Surrogate-model predictions

When a nearest-neighbor pair of a Ni_i interstitial and substitutional tantalum on the hafnium sublattice in baddeleyite-type HfO2 is calculated with ML-predicted HSE06, the E_B (neutral) is 0.41 eV.